Estimates for ideal, clean interfaces

Formula; Method; Remark; Ideal work of separation [J m⁻²]
Cmcm LaRh(010) on Pmmn TaNi3(001); surrogate r2SCAN+rVV10; -; 2.95
Fm-3m Cu(111) on Fm-3m Mg2Si(111); surrogate r2SCAN+rVV10; this method failed a lab check: work of separation; 1.74
TiGa3(001) on top of K3AuO(110); surrogate r2SCAN+rVV10; this method failed a lab check: work of separation; 0.45
RbLuSe2(0001) on top of InP(111)A; surrogate r2SCAN+rVV10; -; 0.32
ScAl3(111) on top of CaPtF6(01-12); surrogate r2SCAN+rVV10; this method failed a lab check: work of separation; 3.52
SnF4(001) on top of CaMg2Bi2(0001); surrogate r2SCAN+rVV10; -; 0.96
RuAl(100) on top of Mo3Al2C(100); surrogate r2SCAN+rVV10; -; 6.58
VRh3(100) on top of NiSb2(010); surrogate r2SCAN+rVV10; -; 3.19